Estimated by a model fitted to DFT

| formula | functional | remark | result |
|---|---|---|---|
| P21/c Pt5Se4(001) on R-3m NaTmS2(10-14) | ML-predicted r2SCAN+rVV10 | this method failed a lab check: work of separation | work of separation (WoS) 0.8 J/m^2 |
| Pm-3m CoAl(100) on Pa-3 PdAs2(100) | ML-predicted r2SCAN+rVV10 | - | work of separation (WoS) 3.47 J/m^2 |
| YGe(111)/In(101) junction | ML-predicted r2SCAN+rVV10 | - | work of separation (WoS) 1.32 J/m^2 |
| Pm-3m Ni3Ge(111) on R-3m Sb(01-15) | ML-predicted r2SCAN+rVV10 | - | work of separation (WoS) 1.81 J/m^2 |
| Ba(110)–TaN-terminated TaN(11−21) (ε-TaN structure) interface | ML-predicted r2SCAN+rVV10 | this method has passed no lab check, and failed one on pairs that react | interfacial cleavage energy 1.98 J/m^2 |
| Ti5Al2C3(0001)/Rh2P(100) junction | ML-predicted r2SCAN+rVV10 | - | work of separation (WoS) 5.56 J/m^2 |
| Nb(110)/Ir4Si5(001) junction | ML-predicted r2SCAN+rVV10 | - | work of separation (WoS) 4.18 J/m^2 |
| Cu(100)/Li3Sb(111) junction | ML-predicted r2SCAN+rVV10 | this method failed a lab check: work of separation | work of separation (WoS) 1.31 J/m^2 |